{"formula": "Hg solute in Au at 800 K", "xc": "ML-r²SCAN", "Gibbs free energy of grain boundary segregation [eV]": -0.25}
{"formula": "Ba2GaSbO6", "sg": "P21/c", "xc": "ML-r²SCAN", "optical dielectric constant": 4.35}
{"formula": "RbGaSnF₆", "sg": "P3", "xc": "ML-r²SCAN", "valence-band hole effective mass [m_e]": 4.2}
{"formula": "Al0.375Ga0.625P0.8125Sb0.1875/GaSb on MgS0.3125Te0.6875(001)", "xc": "ML-HSE06+SOC", "remark": "this method failed a lab check", "conduction band offset (GaSb relative to Al₀.₃₇₅Ga₀.₆₂₅P₀.₈₁₂₅Sb₀.₁₈₇₅) [eV]": 0.43}